# A fitted model's guesses

At the ML-r2SCAN+rVV10 level, the tetragonal Ba2HgTe2F2 (112) surface (P-4m2, #115) shows an E_vac − E_VBM of 4.4 eV.